Estimates, from a fitted model

For each compound: ML-estimated band gap [electron-volts]; ML-estimated elastic modulus E [GPa]; ML-estimated Debye temperature Θ_D [K]; ML-estimated high-frequency dielectric constant
In4O5Cl2 = 3.32 88 300 3.66
RbKZrSe3 = 1.87 30.0 170 5.0
Cu2AgSnSe4 = 0.62 51 210 11.0
Zr0.6Hf0.4BrN = 2.53 69 240 5.3
Cs2Hg0.8Zn0.2Se2 = 2.73 18.8 110 4.08
KAlS2 = 4.48 30.7 260 3.63
GeS0.96Se0.04 = 1.58 52 270 11.3
Ba4AgInTe0.6Se5.4 = 2.09 54 200 6.0
Al2Se2O7 = 5.40 87 430 3.18
BaTe0.6S0.4 = 3.17 52 190 5.1
orthorhombic SrLa2Sn3O10 (#21) = 4.08 200 470 3.97
Ba1.812H2.618I0.2Br0.8 = 3.07 44.4 220 4.13
GdZn3As3 = 0.53 95 280 14.2
Rb0.1Cs0.9IO3 = 4.12 31.4 180 3.23
K2CuGeS3 = 2.41 32.9 240 4.32
Hf2BeGe2Te8Se = 0.57 48.6 190 12.1
NdMoN3 = 1.16 195 430 11.2
HfSTe = 0.69 54 190 10.0
Zn3P0.2Sb1.8 = 0.52 56 220 16.4
Co(SbS2)2 = 1.13 39.2 220 10.2
Sr4LaO(FeO3)3 = 2.31 139 410 4.56
K6Cd(TeO5)2 = 3.42 67 320 2.96
Ga0.4In0.6Sb (F-43m) = 0.31 64 220 15.1
Sr2FeOsO6 = 1.14 169 410 6.5
Be0.98Co0.02O = 6.63 331 1100 2.81
PrNbO4 = 4.52 131 390 4.55
Y0.62Dy0.38VO4 = 3.62 135 440 3.98
In1.98La0.02S3 = 2.05 57 240 6.8
Ti0.39Hf0.61O2 = 3.58 247 510 4.91
Rb2SnTe3 = 1.27 17.2 120 5.3
Lu0.09Dy0.91VO4 = 3.70 139 420 3.99
La1.32Ca1.68Te4 = 1.43 50 190 7.7